# Values estimated by a neural network for real and hypothetical materials (not calculations)

cubic Cs$_2$TlCrI$_6$ [#225] by ML-r²SCAN+U+rVV10 -> m$_h$ 0.57 m₀